Estimates for ideal, clean interfaces

* R-3m PtCoO2(0001) on Immm RbO(011): surrogate r2SCAN+rVV10 (remark: this method failed a lab check: work of separation) work of separation per unit area 1.44 J/m2
* C2/m BaBiO3(111) on P-3m1 SrMg2N2(0001): surrogate r2SCAN+rVV10 work of separation per unit area 1.25 J/m2
* TbMg(100)/NiTe2(0001) interface: surrogate r2SCAN+rVV10 work of separation per unit area 2.71 J/m2
* GdVO4(100)/Li2AgSb(110) interface: surrogate r2SCAN+rVV10 work of separation per unit area 1.28 J/m2
* Fm-3m Al(110) on P4/mmm CoPt(001): surrogate r2SCAN+rVV10 work of separation per unit area 4.97 J/m2
* LaTe(100)/InP(110) interface: surrogate r2SCAN+rVV10 (remark: this method failed a lab check: work of separation) work of separation per unit area 1.04 J/m2
* PtSi(101)/RuAl(111) interface: surrogate r2SCAN+rVV10 work of separation per unit area 3.92 J/m2
* I4/mmm TiGa3(112) on P-62m TaN(10-11): surrogate r2SCAN+rVV10 work of separation per unit area 2.89 J/m2